Calculated results with some random noise added

α-Al2O3 (space group R-3c), C_O-Ti_Al pair by approximate HSE06 -> transition level below conduction band (0/-1) 4.15 eV